ML estimates for materials that may not exist.

| crystal | method | remark | mean bond distance [Å] |
|---|---|---|---|
| amorphous Ge–P–Te–Se (44 at.% Ge, 14 at.% P, 8 at.% Te and 34 at.% Se) | ML-r2SCAN+rVV10 | a learned potential made the glass | 2.469 |
| amorphous In–Si–Se–S (7 at.% In, 37 at.% Si, 19 at.% Se and 37 at.% S) | ML-r2SCAN+rVV10 | a learned potential made the glass | 2.294 |
| amorphous Ni–Ta–Zr–P (40 at.% Ni, 37 at.% Ta, 9 at.% Zr and 14 at.% P) | ML-DFT-r2SCAN | a learned potential made the glass | 2.740 |
| amorphous Si–C–O–H (5 at.% Si, 27 at.% C, 5 at.% O and 63 at.% H, 1.916 g/cm3) | ML-r2SCAN+rVV10 | a learned potential made the glass | 1.671 |
| amorphous Ga–Nb–N (48 at.% Ga, 15 at.% Nb and 37 at.% N) | ML-DFT-r2SCAN | a learned potential made the glass | 2.351 |
| amorphous SnZnAlO$_{x}$ (Sn:Zn:Al = 50:26:24) | ML-r2SCAN+rVV10 | a learned potential made the glass | 1.997 |
| amorphous Sn39S32Ga18B11 oxide | ML-r2SCAN+rVV10 | a learned potential made the glass | 1.854 |
| amorphous Fe82Zr9Co9 | ML-DFT-r2SCAN | a learned potential made the glass | 2.643 |
| amorphous Hf19.4Ti9.9Sr6O64.7 | ML-r2SCAN+rVV10 | a learned potential made the glass | 2.163 |
| amorphous Ga61H29Ir10 at 2.137 g/cm³ | ML-r2SCAN+rVV10 | a learned potential made the glass | 2.276 |
| amorphous Fe–Ni–P (56 at.% Fe, 19 at.% Ni and 25 at.% P) | ML-DFT-r2SCAN | a learned potential made the glass | 2.532 |
| amorphous Ge4Se51Te45 | ML-r2SCAN+rVV10 | a learned potential made the glass | 2.586 |
| amorphous Zr59Hf37Ge4 oxide | ML-r2SCAN+rVV10 | a learned potential made the glass | 2.114 |
| amorphous SiKPO$_{x}$ (Si:K:P = 59:24:17) | ML-r2SCAN+rVV10 | a learned potential made the glass | 2.051 |
| amorphous Co66Si34 oxynitride with 66% N | ML-r2SCAN+rVV10 | a learned potential made the glass | 2.007 |
| amorphous Si:H (19 at.% H, 2.046 g/cm3) | ML-r2SCAN+rVV10 | a learned potential made the glass | 2.364 |
| amorphous GeZnBInO$_{x}$ (Ge:Zn:B:In = 35:30:26:9) | ML-r2SCAN+rVV10 | a learned potential made the glass | 1.817 |
| amorphous AlPbWO$_{x}$ (Al:Pb:W = 68:21:11) | ML-r2SCAN+rVV10 | a learned potential made the glass | 1.985 |
| amorphous Co–Ta–Cr–P (49 at.% Co, 25 at.% Ta, 7 at.% Cr and 19 at.% P) | ML-DFT-r2SCAN | a learned potential made the glass | 2.607 |
| amorphous Si73Al27 oxynitride with 10% N | ML-r2SCAN+rVV10 | a learned potential made the glass | 1.676 |
| amorphous Al72Si21Hf7 oxide | ML-r2SCAN+rVV10 | a learned potential made the glass | 1.805 |
| amorphous Fe–P–C (36 at.% Fe, 47 at.% P and 17 at.% C, 2.745 g/cm3) | ML-r2SCAN+rVV10 | a learned potential made the glass | 2.038 |
| amorphous Si73C27 at 2.618 g/cm³ | ML-r2SCAN+rVV10 | a learned potential made the glass | 2.124 |
| amorphous Hf69B31 oxynitride with 13% N | ML-r2SCAN+rVV10 | a learned potential made the glass | 1.993 |
| amorphous ScHfMgSiO$_{x}$ (Sc:Hf:Mg:Si = 47:28:17:8) | ML-r2SCAN+rVV10 | a learned potential made the glass | 2.065 |
| amorphous Si55Y39Al6 oxide | ML-r2SCAN+rVV10 | a learned potential made the glass | 1.988 |
| amorphous B48Al27Na25 oxide | ML-r2SCAN+rVV10 | a learned potential made the glass | 1.857 |
| amorphous W–Pt–Co–B (68 at.% W, 16 at.% Pt, 12 at.% Co and 4 at.% B) | ML-DFT-r2SCAN | a learned potential made the glass | 2.786 |
| amorphous Ce64P13Si12Zr11 oxide | ML-r2SCAN+rVV10 | a learned potential made the glass | 2.122 |
| amorphous AlKSiO$_{x}$ (Al:K:Si = 43:43:14) | ML-r2SCAN+rVV10 | a learned potential made the glass | 2.340 |
| amorphous Sr–Mg–B (39 at.% Sr, 24 at.% Mg and 37 at.% B) | ML-DFT-r2SCAN | a learned potential made the glass | 3.288 |
| amorphous Ni–Ta–Ge (65 at.% Ni, 6 at.% Ta and 29 at.% Ge) | ML-DFT-r2SCAN | a learned potential made the glass | 2.528 |